Rough figures, taken from calculations and perturbed at random.

Estimated E_m (3D, upper bound) for Au_{i} diffusion in rhombohedral yttrium oxyfluoride (q=-1) (remark: In r2SCAN a form with the displaced host atom further from the guest, or the host further rearranged, lies up to 0.4 eV below the lowest compact form) (approximate r²SCAN): about 1.95 eV.
The approximate r²SCAN data give the E_m in the (2 0 -1) plane (upper bound) for Mn_{i} diffusion in β-gallium oxide (q=+2, unpaired electrons: 5) as about 1.42 eV.
The approximate r²SCAN value of the E_m (3D, upper bound) for Pt migration by the interstitial mechanism in Ga2O3 (C2/m, β-phase, charge 0) is about 2.87 eV.
The approximate r²SCAN data give the E_m (3D, upper bound) for the C–vacancy pair moving on the O sublattice in θ-alumina (q=-2) (remark: At the highest saddle the closed shell isn't the lowest electronic state) as 4.98 eV.
The approximate r²SCAN number for the E_m in the (1 0 0) plane (upper bound) of Ti migration by the interstitial mechanism in Ga2O3 (C2/m, β-phase, charge +2) (remark: In r2SCAN a form with the displaced host atom further from the guest, or the host further rearranged, lies up to 0.2 eV below the lowest compact form; In r2SCAN, at the highest saddle, a mostly filled level lies 0.21 eV above the host's conduction edge, so with that method's gap the defect may not hold this charge there; The program warned of excitonic_instability at the lowest form or on the highest hop, so an electronic state may not be the lowest; At the highest saddle the closed shell isn't the lowest electronic state) is about 2.06 eV.
For Br migration by the interstitial mechanism in Al2O3 (C2/m, θ-phase, charge +1), approximate r²SCAN gives the E_m in the (2 0 -1) plane (upper bound) as about 3.17 eV.
Method: approximate r²SCAN; property: E_m (3D, upper bound); structure: N_{i} diffusion in bulk 2H-tungsten disulfide (q=-1); value: 3.6 eV.
As for Sn_{i} diffusion in wurtzite gallium nitride (q=+4) (remark: In r2SCAN a form with the displaced host atom further from the guest, or the host further rearranged, lies up to 0.5 eV below the lowest compact form), the E_m (3D, upper bound) with approximate r²SCAN comes out at about 2.3 eV.
According to approximate r²SCAN, the E_m (3D, upper bound) for B migration by the vacancy mechanism in Ga2O3 (C2/m, β-phase, on Ga's site, paired with a vacancy of Ga, charge -3) equals 3.32 eV.
For Ar_{i} diffusion in θ-alumina (q=0), the E_m (3D, upper bound) at the approximate r²SCAN level of theory is about 3.44 eV.
Density functional theory with approximate r²SCAN puts the E_m (3D, upper bound) for Cr_{i} diffusion in α-quartz germanium dioxide (q=+2, unpaired electrons: 4) at about 1.06 eV.
